Estimates for ideal, clean interfaces

## ScRh3(110) on Hf5Te4(100)
ML-predicted r²SCAN+rVV10 results
work of separation: 2.14 J/m2

## La(001) on top of Pb-terminated PbTiO3(100)
ML-predicted r²SCAN+rVV10 results
remark: this method failed a lab check: a work of adhesion's change between two substrates
work of separation: 1.57 J/m2

## R-3m Bi2GeTe4(0001) on P4/nmm WO3(001)
ML-predicted r²SCAN+rVV10 results
work of separation: 0.25 J/m2

## Ba3GeO(010) on Sm2O2S(01-11)
ML-predicted r²SCAN+rVV10 results
work of separation: 0.98 J/m2

## TiSi(210) on ZnO2H2(101)
ML-predicted r²SCAN+rVV10 results
remark: this method failed a lab check: work of separation
work of separation: 1.15 J/m2

## RuGe(100) on Ca3PN(100)
ML-predicted r²SCAN+rVV10 results
work of separation: 2.13 J/m2

## HfN(100) on InGaSb2(001) [zincblende (100)]
ML-predicted r²SCAN+rVV10 results
remark: this method failed a lab check: work of separation
work of separation: 1.53 J/m2

## Nb2Se3(10-1) on Mg3P2(110)
ML-predicted r²SCAN+rVV10 results
remark: this method failed a lab check: work of separation
work of separation: 0.51 J/m2

## I4/mcm Hf2Ge(211) on P213 PdGa(110)
ML-predicted r²SCAN+rVV10 results
work of separation: 2.89 J/m2

## cubic GaN(110) on cubic C(110)
ML-predicted r²SCAN+rVV10 results
work of separation: 2.95 J/m2

## α-W(100) on cubic SrZrO3(100)
ML-predicted r²SCAN+rVV10 results
remark: this method failed a lab check: work of separation
work of separation: 2.26 J/m2

## VB(010) on ScPt3(100)
ML-predicted r²SCAN+rVV10 results
work of separation: 4.99 J/m2